Estimates for ideal, clean interfaces

Ta4N5(100) deposited on Ta2AlC(0001) by surrogate r2SCAN+rVV10 → work of separation 3.88 J/m²
bcc W(100) deposited on MgAu(110) by surrogate r2SCAN+rVV10 → work of separation 3.05 J/m²
Rb2PbCl6(110) deposited on GeS(001) by surrogate r2SCAN+rVV10 → work of separation 0.3 J/m²
YCo5(0001) deposited on Hf3AlN(001) by surrogate r2SCAN+rVV10 → work of separation 4.11 J/m²
PdTe2(0001) deposited on hexagonal MoS2(0001) by surrogate r2SCAN+rVV10 (remark: this method failed a lab check: work of separation) → work of separation 0.32 J/m²
NaNO3(0001) deposited on Si(111) by surrogate r2SCAN+rVV10 → work of separation 1.6 J/m²
NbB(001) deposited on hexagonal Co(0001) by surrogate r2SCAN+rVV10 → work of separation 4.18 J/m²
P2O5(100) deposited on NaInSe2(10-14) by surrogate r2SCAN+rVV10 → work of separation 0.24 J/m²